Predictions of a model fitted to DFT for real and hypothetical materials.

1. GeSn2Cl6 [C2/m]: ML-r²SCAN+rVV10 shifted to the HSE06 gap Abbe's number 14.6